Estimated by a model fitted to DFT

With ML-HSE06, we obtain for one Ca atom in place of a host Sn atom with Zr at a site normally held by Sn as its nearest neighbour in rutile SnO2 a fixed-charge binding energy (q = -1) of 0.5 eV.
With ML-predicted HSE06, we obtain for Cd at a site normally held by Hf and Cu at an interstitial site side by side in HfZrO4 (space group Pc) (an ordered alloy) a E_B (neutral) of 6.5 eV.